Values estimated by a neural network for materials that may not exist (not first-principles results).

Crystal & Space group & System & Theory & Remark & Result \\
\hline
HgBeSe2 & Cm & - & ML-r²SCAN & - & hole effective mass m$_{h}$* 0.53 m_e \\
Ta$_{3}$CoO$_{6}$ & P6$_{3}$22, No. 182 & - & ML-r²SCANh & - & formation enthalpy -2.53 eV atom⁻¹ \\
Sr$_{4}$AsSe$_{3}$ & Cmmm, No. 65 & - & ML-r²SCAN+rVV10 & - & bulk modulus B 43.7 GPa \\
C11H10N4 & P-1 & (-212) surface & ML-r²SCAN+rVV10 & - & valence band maximum below the vacuum level 5.50 eV \\
Mn & I$\bar{4}$3m, No. 217 & dilute-limit Cu incorporation & ML-r²SCAN & - & enthalpy of solution from the pure element -0.11 eV \\
V$_{6}$Rh$_{5}$CoO$_{24}$ & P1, No. 1 & - & ML-HSE & - & electronic dielectric constant 6.32 \\
Ni$_{5}$GeBi & I4/mmm, No. 139 & - & ML-r²SCAN & - & modulus of rigidity 52 GPa \\
Ag deposited on β-Ga$_{2}$O$_{3}$ ($\bar{2}$01) & - & - & ML-r²SCAN & - & energy per unit interface area 1.50 J m-2 \\
Bi$_{2}$HgPu & P4/nmm, No. 129 & - & ML-r²SCAN & - & bulk modulus B 48.4 GPa \\
V dissolved in Al at 550 K & - & - & ML-r²SCAN & - & free energy of solute segregation to grain boundaries -0.22 eV \\
monolayer InSe on a Ga (010) electrode & - & - & ML-r²SCAN+rVV10 & - & unrelaxed work of separation W$_{sep}$ 0.41 J m-2 \\
Cu$_{2}$BaGeSe$_{4}$ & P3$_{1}$21, No. 152 & hydrogen interstitial, in the growth regime where the defect forms most readily & ML-r²SCAN+rVV10 with HSE06 band edges & further charges may be stable & defect formation energy at mid-gap 1.70 eV \\
ZnAgMg$_{3}$ & Cmcm, No. 63 & - & ML-r²SCAN & - & modulus of rigidity 29.6 GPa \\
Co$_{18}$Ga$_{3}$Zr$_{2}$Mg$_{13}$Ca$_{12}$ & P3, No. 143 & - & ML-r²SCAN & - & Drude plasma frequency 1.70 eV \\
Pb (110) contact on Bi$_{2}$Te$_{2}$Se (0001) & - & - & ML-r²SCAN+rVV10 with HSE06 band edges & this method failed a lab check & n-type Schottky barrier height -0.84 eV \\
Lu$_{2}$Si$_{2}$O$_{7}$ (010) deposited on Ba$_{3}$SiO$_{5}$ (001), coincidence cell 3 & - & - & ML-r²SCAN+rVV10 with HSE06 band edges & - & valence band offset ΔE$_{v}$ (positive if lower in the substrate) -2.18 eV \\
a-SiO$_{2}$/(Ge,Rb)O$_{x}$/a-HfO$_{2}$ (interlayer with Ge:Rb = 50:50 and 3.6×10¹⁴ cations cm⁻²) & - & - & ML-r²SCAN & a learned potential made the glass; this method failed a lab check; the HfO2 is largely crystalline & shift in threshold voltage -1.088 V \\
In0.375Al0.1875Ga0.4375As/In0.6875Al0.3125As0.9375Sb0.0625 on InP(001) & - & - & ML-HSE06+SOC & this method failed a lab check & conduction band offset ΔE$_{c}$ (positive if lower in the first layer) 0.00 eV \\
Pbcn MgTe2O5(010) on Cmcm InPO4(011) & - & - & ML-r²SCAN+rVV10 & this method failed a lab check & work of interfacial separation 1.07 J m-2 \\
sinoite (Si$_{2}$ON$_{2}$) & - & ruthenium interstitial & an ML model of the study of a defect (r²SCAN, against HSE06's band edges) & further charges may be stable & defect formation energy at mid-gap under the most favorable growth conditions 5.09 eV \\
IrCoO(PO4) & P-1 & (1-11) surface & ML-r²SCAN & - & valence band maximum below the vacuum level 5.67 eV \\
amorphous SiO2/HfO2 with an oxide layer of 75% Sn and 25% P & - & - & ML-r²SCAN & a learned potential made the glass; this method failed a lab check; the HfO2 is largely crystalline & shift in threshold voltage -0.159 V \\
LiTbSb$_{2}$ (102) surface & P4/nmm, No. 129 & - & ML-r²SCAN+rVV10 & - & vacuum work function 4.04 eV \\
film of amorphous Al$_{0.8}$Nd$_{0.2}$O$_{0.91}$N$_{0.39}$ on monolayer MoS$_{2}$ & - & - & ML-r²SCAN with hybrid band edges & a learned potential made the glass; this method failed a lab check; 4f levels left out & conduction-edge offset (insulator relative to the semiconductor) 2.44 eV \\